Approximate values: calculated results with some random noise added.

Note that the approximate DFT-HSE06 transition level ε(−1/−2) measured down from the CBM for a F–F defect pair (F$_{\mathrm{i}}$–F$_{\mathrm{i}}$) in c-In$_{2}$O$_{3}$ (remark: F_i–F_i can rearrange into a lower defect) is 1.35 eV.
Here the transition level ε(+1/0) measured from the VBM for F on O's site next to Ti on Hf's site in HfSiO4 (I41/amd) is given by approximate DFT-r2SCAN as 2.96 eV.
The bulk-to-interface segregation energy ΔE$_{seg}$ (InP bulk reference) obtained with approximate DFT-HSE06 for Sn in place of Ga or In at the interface of In0.5Ga0.5As on InP(001) (1.43×10¹⁴ per cm²) is -0.2 eV.
The entry for an O–Ga defect pair (O$_{\mathrm{i}}$–Ga$_{\mathrm{Si}}$) in 4H-SiC (P6$_{3}$mc) records the approximate DFT-HSE06 E$_{bind}$ (neutral defects, positive means attraction) as about 0.56 eV.
[approximate r2SCAN+rVV10 with HSE06 band edges] The electron barrier height for the Cu$_{3}$Au (111)/SnO2-terminated BaSnO$_{3}$ (001) interface is about 0.6 eV.
For S_N at the In$_{0.25}$Ga$_{0.75}$N/GaN(0001) interface (incorporated dose: 0.95x10^14 at/cm2), approximate DFT-r2SCAN gives the bulk-to-interface segregation energy ΔE$_{seg}$ (GaN bulk reference) as -0.66 eV.
Within the approximate r2SCAN (Ansatz, on a learned potential's structure, grain ang: 15, mesh ang: 32, relaxed ang: 10) approximation, the segregation energy per defect for a Σ5(210) grain boundary in Cu with S in hole 1 and S for its roomy atom takes the value about -1.29 eV.
Within approximate DFT-HSE06, the E$_{bind}$ (neutral defects, positive means attraction) for an Al–Al defect pair (AlZr–AlHf) in Hf1 O4 Zr1 (Pc, alloy in an ordered configuration) (remark: the host may rearrange around Al_Hf–Al_Zr(0)) comes to 0.9 eV.
The approximate DFT-HSE06 functional places the metastable donor ionization energy (+1/0) for C on O's site next to Cl on O's site in monoclinic ZrO2 (P21/c) (remark: a level of C_O–Cl_O may be missing) at about 1.56 eV.
This section concerns F on O's site next to N on O's site in rutile SnO2 (P42/mnm), whose E$_{bind}$ (neutral defects, positive means attraction) in approximate DFT-HSE06 is about 1.0 eV.
